Estimates for ideal, clean interfaces

AgMg(110) on LiYF4(101) (scheelite structure) was studied in ML-predicted r2SCAN+rVV10 (remark: this method failed a lab check: a work of adhesion's change between two substrates), where its work of separation equals 0.54 J/m².